an ML model of a dielectric-dependent hybrid + SOC predicts that β-Al₀.₂₅In₀.₂₅Ga₁.₅O₃/β-In₀.₅Al₀.₅GaO₃ grown on β-Al₀.₂₅Ga₁.₇₅O₃(−201) (remark: this method failed a lab check) has an electron barrier from the first layer into the second of 0.0 eV. ML-r²SCAN predicts that the (110) Co₂TiGa surface (Fm-3m) has an adsorption energy of OH by r2SCAN of -1.6 eV. ML-r²SCAN+rVV10 predicts that glassy 76SiO₂-24WO₃ (mol%) (remark: a learned potential made the glass) has a density of 3.2 g/cm³. ML-r²SCAN+rVV10 with HSE06 band edges gives CuPd(110) on a B-type pentoxide-structured Ta₂O₅(100) substrate an electron barrier of 0.9 eV.